interface of NaSbO3 with Ba0.5Pb0.5TiO3 on SrZr0.25Ti0.75O3(001) by an ML model of a dielectric-dependent hybrid + spin-orbit coupling (remark: this method failed a lab check) => hole barrier from the first layer into the second -1.62 eV
interface of β-Ga2O3 with β-(Al0.75Ga0.25)2O3 on β-Al0.75In0.25GaO3(001) by an ML model of a dielectric-dependent hybrid + spin-orbit coupling (remark: this method failed a lab check) => hole barrier from the first layer into the second 0.27 eV
interface of β-Al0.5In0.25Ga1.25O3 with β-Al0.75In0.25GaO3 on β-Al1.5In0.5O3(−201) by an ML model of a dielectric-dependent hybrid + spin-orbit coupling (remark: this method failed a lab check) => hole barrier from the first layer into the second 0.10 eV
interface of LaScO3 with Y0.5Bi0.5ScO3 on SrTiO3(001) by an ML model of a dielectric-dependent hybrid + spin-orbit coupling (remark: this method failed a lab check) => hole barrier from the first layer into the second -0.99 eV
interface of BiScO3 with CaZr0.5Ti0.5O3 on AgTaO3(001) by an ML model of a dielectric-dependent hybrid + spin-orbit coupling (remark: this method failed a lab check) => hole barrier from the first layer into the second 1.16 eV
interface of Ba0.5Pb0.5TiO3 with Ba0.5Sr0.5TiO3 on KTaO3(001) by an ML model of a dielectric-dependent hybrid + spin-orbit coupling (remark: this method failed a lab check) => hole barrier from the first layer into the second 0.58 eV
interface of β-(Al0.625Ga0.375)2O3 with β-(Al0.25Ga0.75)2O3 on β-Al0.25In0.25Ga1.5O3(001) by an ML model of a dielectric-dependent hybrid + spin-orbit coupling (remark: this method failed a lab check) => hole barrier from the first layer into the second -0.21 eV
LaGa0.75Lu0.25O3/CaZr0.5Ge0.5O3 on KTaO3(001) by an ML model of a dielectric-dependent hybrid + spin-orbit coupling (remark: this method failed a lab check) => hole barrier from the first layer into the second 0.63 eV
NaSbO3/YScO3 on Ba0.5Pb0.5TiO3(001) by an ML model of a dielectric-dependent hybrid + spin-orbit coupling (remark: this method failed a lab check) => hole barrier from the first layer into the second -0.74 eV
interface of Ca0.5Pb0.5Zr0.5Ge0.5O3 with PbTiO3 on NaSbO3(001) by an ML model of a dielectric-dependent hybrid + spin-orbit coupling (remark: this method failed a lab check) => hole barrier from the first layer into the second -0.14 eV
KNb0.5Sb0.5O3/YScO3 on Na0.5Ag0.5NbO3(001) by an ML model of a dielectric-dependent hybrid + spin-orbit coupling (remark: this method failed a lab check) => hole barrier from the first layer into the second -0.46 eV
LaScO3/Ba0.5Ca0.5Hf0.25Ti0.75O3 on BiAl0.75Lu0.25O3(001) by an ML model of a dielectric-dependent hybrid + spin-orbit coupling (remark: this method failed a lab check) => hole barrier from the first layer into the second 0.20 eV
interface of SrZr0.5Ti0.5O3 with BiInO3 on BaHf0.5Sn0.5O3(001) by an ML model of a dielectric-dependent hybrid + spin-orbit coupling (remark: this method failed a lab check) => hole barrier from the first layer into the second -0.77 eV
PbHfO3/BaSnO3 on LaScO3(001) by an ML model of a dielectric-dependent hybrid + spin-orbit coupling (remark: this method failed a lab check) => hole barrier from the first layer into the second 1.35 eV
interface of BiAl0.25Sc0.75O3 with Ca0.5Pb0.5SnO3 on KTaO3(001) by an ML model of a dielectric-dependent hybrid + spin-orbit coupling (remark: this method failed a lab check) => hole barrier from the first layer into the second 0.12 eV
La0.5Bi0.5ScO3/Ba0.5Sr0.5Hf0.25Sn0.75O3 on PbHfO3(001) by an ML model of a dielectric-dependent hybrid + spin-orbit coupling (remark: this method failed a lab check) => hole barrier from the first layer into the second 1.31 eV